Neural-network predictions for possibly hypothetical materials (not first-principles results).

When a N-for-Se substitution in monoclinic InBiSeS [Cc, no. 9] is calculated with ML-r2SCAN with HSE06 band edges (remark: further charges may be stable), the trap level E_t − E_v (0/-) is 0.03 eV.
When a Br-for-Se substitution in monoclinic GeSe₂ [P2₁/c, no. 14] is calculated with ML-r2SCAN+rVV10 with HSE06 band edges (remark: further charges may be stable), the trap level E_t − E_v (0/-) is 1.50 eV.
When Sb on Ge's site in PdGeS3 [C2/m] is calculated with ML-DD-RSH-CAM (remark: further charges may be stable), the trap level E_t − E_v (0/-) is 2.13 eV.
We ran ML-HSE06 on a Sn-for-Ge substitution in rhombohedral BaGeF₆ [R3̄m, no. 166] (remark: further charges may be stable) and found that its trap level E_t − E_v (0/-) is 6.96 eV.
When Ni on Mg's site in MgZnTeSe [R3m] is calculated with ML-r2SCAN+rVV10 with HSE06 band edges (remark: further charges may be stable), the trap level E_t − E_v (0/-) is 1.42 eV.
When an Ag-for-Cd substitution in orthorhombic ZnCdSe₂ [Pmn2₁, no. 31] is calculated with ML-r2SCAN+rVV10 with HSE06 band edges (remark: further charges may be stable), the trap level E_t − E_v (0/-) is 0.48 eV.
When the H interstitial in tetragonal SnPb₈Cs₄ [I4mm, no. 107] is calculated with ML-r2SCAN+rVV10 with HSE06 band edges (remark: further charges may be stable), the trap level E_t − E_v (0/-) is 0.63 eV.
When a Ga-for-Sn substitution in tetragonal SnO₂ [P4₂/nmc, no. 137] is calculated with ML-r2SCAN+rVV10 with HSE06 band edges (remark: further charges may be stable), the trap level E_t − E_v (0/-) is 1.22 eV.